According to ML-DFT-PBEsol, Pt₅Mo₄Ga₅ in P4/mbm, #127 has a resistivity at 300 K of 68 μΩ cm.

According to ML-r2SCAN and r2SCAN+rVV10, distrontium titanate (Sr₂TiO₄) in P2₁/m, #11 has a static dielectric constant of 9.

At the ML-r2SCAN+rVV10 with HSE06 band edges level, Si on In's site in In4As3P in P-43m (remark: further charges may be stable) shows a transition level above valence band (+1/0) of 0.7 eV.

At the ML-DFT (r2SCAN) level, a neutral missing O atom in Bi₄MgSr₄Ba₇O₂₄ in Cmcm, #63 (μ_O at the O-rich limit) shows a formation energy of 0.2 eV.

According to ML-DFT (r2SCAN), K2TiN2 in Ibam has a mean electron effective mass of 1.0 electron masses.

According to ML-r2SCAN+rVV10 with HSE06 band edges, the Ta₂Se/ML zirconium nitride chloride contact (remark: this method failed a lab check) has an electron barrier of 0.2 eV.

According to ML-DFT (r2SCAN), Au2AgIn in I4/mmm has a plasma frequency of 8.5 eV.

According to ML-r2SCAN+rVV10, the strontium (111)/monoclinic tungsten trioxide-type tungsten trioxide (001) interface (remark: this method failed a lab check) has a work of separation of 3.0 J/m².